Estimated by a model fitted to DFT

At the surrogate r2SCAN+rVV10 level, I4/mmm WSi2 (001) on top of P63/mmc Hf (0001) shows a work of separation of 4.5 J/m².
According to surrogate r2SCAN+rVV10, P63/mcm Y5Ge3(10-10) on Fd-3m PrMg2(110) has a work of separation of 2.2 J/m².
At the surrogate r2SCAN+rVV10 level, Fd-3m ZrMo2 (111) on top of Fm-3m DyH2 (111) shows a work of separation of 2.7 J/m².
At the surrogate r2SCAN+rVV10 level, Fdd2 Y3Ge5(001) on I4/mmm Rb2HgO2(001) (remark: this method failed a lab check: work of separation) shows a work of separation of 0.3 J/m².
At the surrogate r2SCAN+rVV10 level, Cmcm VB (010) on top of Fm-3m LuS (100) shows a work of separation of 2.4 J/m².
At the surrogate r2SCAN+rVV10 level, R-3m Bi2Se3 (0001) on top of R-3m RbSmO2 (0001) shows a work of separation of 0.3 J/m².
According to surrogate r2SCAN+rVV10, the AlF3 (10−10)/Ce (001) interface (remark: this method failed a lab check: a work of adhesion's change between two substrates) has a work of separation of 1.5 J/m².
According to surrogate r2SCAN+rVV10, P63/mmc NiSb (10-11) on top of Fm-3m Al (110) has a work of separation of 2.6 J/m².
At the surrogate r2SCAN+rVV10 level, P63/mmc Hf (10-10) on top of Pm-3m ScPt3 (100) shows a work of separation of 5.3 J/m².
According to surrogate r2SCAN+rVV10, Pt(111) on NiSi(111) (MnP structure) (remark: this method has passed no lab check, and failed one on pairs that react) has a work of separation of 4.1 J/m².
At the surrogate r2SCAN+rVV10 level, Fm-3m TiC (100) on top of Pm-3m TiRu (110) shows a work of separation of 3.6 J/m².
At the surrogate r2SCAN+rVV10 level, Fd-3m Ge(100) on P-3m1 Pr2O2S(0001) shows a work of separation of 0.8 J/m².
At the surrogate r2SCAN+rVV10 level, F-43m BAs (111)A on top of Fm-3m K2PtCl6 (111) shows a work of separation of 1.1 J/m².
At the surrogate r2SCAN+rVV10 level, Fddd TiSi2 (010) on top of P63/mmc La (0001) shows a work of separation of 2.6 J/m².
At the surrogate r2SCAN+rVV10 level, P63/mcm Zr5Al3C (0001) on top of C2/m Nb6C5 (110) shows a work of separation of 4.4 J/m².
At the surrogate r2SCAN+rVV10 level, P-3m1 CaZn2P2(0001) on Fd-3m Ge(100) shows a work of separation of 0.9 J/m².
At the surrogate r2SCAN+rVV10 level, Im-3m Cr(110) on Pa-3 PdAs2(110) shows a work of separation of 3 J/m².
According to surrogate r2SCAN+rVV10, Pbam Ru5Si3(110) on P63/mmc MnSb(10-10) has a work of separation of 3 J/m².
At the surrogate r2SCAN+rVV10 level, P63/mmc Tl (10-11) on top of R-3 CaSnO3 (10-14) (remark: this method failed a lab check: work of separation) shows a work of separation of 0.6 J/m².
According to surrogate r2SCAN+rVV10, the MgTiO3 (10−14)/TiAl (101) interface (remark: this method failed a lab check: a work of adhesion's change between two substrates) has a work of separation of 1.7 J/m².
According to surrogate r2SCAN+rVV10, Pm-3m Cu3Au(100) on R-3m NaLuS2(10-14) (remark: this method failed a lab check: work of separation) has a work of separation of 1.2 J/m².
According to surrogate r2SCAN+rVV10, P4/mbm RbAlF4(001) on Pnma TaVO5(101) has a work of separation of 0.2 J/m².
According to surrogate r2SCAN+rVV10, the ReB2 (10−10)/Nb (110) interface (remark: this method has passed no lab check, and failed one on pairs that react) has a work of separation of 5.4 J/m².
At the surrogate r2SCAN+rVV10 level, Cmcm Y3Ge4(001) on Pm-3m ScRh3(100) shows a work of separation of 3.8 J/m².
At the surrogate r2SCAN+rVV10 level, Pnnm CrB4 (100) on top of Im-3m V (110) shows a work of separation of 6.9 J/m².
According to surrogate r2SCAN+rVV10, Fm-3m PrH2(110) on P63/m Nb3Se4(10-10) has a work of separation of 1.4 J/m².
According to surrogate r2SCAN+rVV10, Fd-3m YIr2 (110) on top of F-43m CdSe (110) (remark: this method failed a lab check: work of separation) has a work of separation of 2 J/m².
At the surrogate r2SCAN+rVV10 level, Y(0001) on SnO2(100) (rutile structure) (remark: this method failed a lab check: a work of adhesion's change between two substrates) shows a work of separation of 5.9 J/m².
According to surrogate r2SCAN+rVV10, P6222 NbSi2 (10-11) on top of P-6m2 WN (0001) has a work of separation of 5.1 J/m².
According to surrogate r2SCAN+rVV10, Fd-3m ZnAl2O4 (110) on top of F-43m ScAuSn (110) has a work of separation of 1.5 J/m².
According to surrogate r2SCAN+rVV10, Fm-3m Au(111) on P6/mmm ThNi2(10-11) has a work of separation of 3 J/m².
According to surrogate r2SCAN+rVV10, Pm-3m PrHg (110) on top of Pnma Cr3C (001) has a work of separation of 3.1 J/m².